Q: What does ML-r2SCAN+U and HSE06 give for Mg4Cd2O12F3 (C2/c, no. 15)?
A: The band center of the strongest IR absorption is 463 1/cm.

Q: What does ML-r²SCAN give for Rb2NaAlO3 (C2/m, no. 12)?
A: The band center of the strongest IR absorption is 690 1/cm.